Machine-learning estimates, not calculations

Zr(0001) [P6_3/mmc]/Ru2B3(10-10) [P6_3/mmc] junction / ML-r2SCAN+rVV10 / work of separation 5.4 J/m²
Y4C5(100) [Pbam]/Co(10-10) [P6_3/mmc] junction / ML-r2SCAN+rVV10 / work of separation 2.3 J/m²
C2/m NbTe2(20-1) on R-3c InF3(01-12) / ML-r2SCAN+rVV10 (remark: this method failed a lab check: work of separation) / work of separation 0.2 J/m²
SrRuO3(010) [Pnma]/FeNi3(100) [Pm-3m] junction / ML-r2SCAN+rVV10 / work of separation 3.5 J/m²
VTc(110) [Pm-3m]/NiSi2(110) [Fm-3m] junction / ML-r2SCAN+rVV10 / work of separation 4.3 J/m²
Nb5Ge3(211) [I4/mcm]/Ba2ZrS4(001) [I4/mmm] junction / ML-r2SCAN+rVV10 (remark: this method failed a lab check: work of separation) / work of separation 1.1 J/m²
Ni(110) [Fm-3m]/Ti5Te4(100) [I4/m] junction / ML-r2SCAN+rVV10 / work of separation 2 J/m²
Pm-3m Ti3InN(111) on P-3m1 La2O3(0001) / ML-r2SCAN+rVV10 (remark: this method failed a lab check: work of separation) / work of separation 1.8 J/m²
PdTe(0001) [P6_3/mmc]/NaN3(01-12) [R-3m] junction / ML-r2SCAN+rVV10 (remark: this method failed a lab check: work of separation) / work of separation 0.5 J/m²
Cmcm NbB(111) on R-3m PdCoO2(01-12) / ML-r2SCAN+rVV10 / work of separation 3.1 J/m²
Ti6Ge5(011) [Ibam]/Au(110) [Fm-3m] junction / ML-r2SCAN+rVV10 / work of separation 3.4 J/m²
TmIn3(111) [Pm-3m]/BaS(100) [Fm-3m] junction / ML-r2SCAN+rVV10 (remark: this method failed a lab check: work of separation) / work of separation 0.6 J/m²
NdPt2(100) [Fd-3m]/YSi2(103) [I4_1/amd] junction / ML-r2SCAN+rVV10 / work of separation 3 J/m²
LuS(100) [Fm-3m]/Pt2Ge(11-21) [P-62m] junction / ML-r2SCAN+rVV10 / work of separation 2.8 J/m²
IrO2(110) [P4_2/mnm]/MnPt(001) [P4/mmm] junction / ML-r2SCAN+rVV10 / work of separation 3.8 J/m²
MgSiAs2(101) [I-42d]/SrMnO3(100) [Pm-3m] junction / ML-r2SCAN+rVV10 / work of separation 1.9 J/m²
Cd2GeAs4(001) [Pnma]/CaWO4(001) [I4_1/a] junction / ML-r2SCAN+rVV10 / work of separation 0.5 J/m²
Na3OCl(110) [Pm-3m]/Ga2Se3(010) [Cc] junction / ML-r2SCAN+rVV10 / work of separation 1 J/m²
MoSi2(110) [I4/mmm]/BiI3(0001) [R-3] junction / ML-r2SCAN+rVV10 (remark: this method failed a lab check: work of separation) / work of separation 1.1 J/m²
Pmmn Cu3Al(001) on Fd-3m LaRh2(110) / ML-r2SCAN+rVV10 / work of separation 3 J/m²
Pm-3m LaZn(110) on Fm-3m HfO2(110) / ML-r2SCAN+rVV10 (remark: this method failed a lab check: work of separation) / work of separation 2.7 J/m²
CoSn2(110) [I4/mcm]/NbC(100) [Fm-3m] junction / ML-r2SCAN+rVV10 / work of separation 1.1 J/m²
Hf(10-10) [P6_3/mmc]/Cu6Sn5(100) [C2/c] junction / ML-r2SCAN+rVV10 / work of separation 3 J/m²
Ru(10-10) [P6_3/mmc]/In2Si2O7(010) [C2/m] junction / ML-r2SCAN+rVV10 (remark: this method failed a lab check: work of separation) / work of separation 2 J/m²